1. P21/m Pt6Si5(001) on P42/mnm MgF2(101): ML-r²SCAN+rVV10 (remark: this method failed a lab check) work of separation per unit area 0.7 J m⁻²
2. V5Te6 [Cmmm], neutral vanadium vacancy, V-rich limit: ML-r²SCAN E_form 0.8 eV